{"compound": "CsNdS2", "space_group": "R-3m", "system": "(10-14) surface", "method": "ML-DFT-r2SCAN", "meta-GGA (r2SCAN) adsorption energy for *F [eV]": 0.16}